{"formula": "Sn–In–Zn–O glass (24.7 at.% Sn, 7.2 at.% In, 3.9 at.% Zn and 64.2 at.% O)", "xc": "ML-r2SCAN+rVV10", "remark": "a learned potential made the glass", "Young's modulus [GPa]": 122}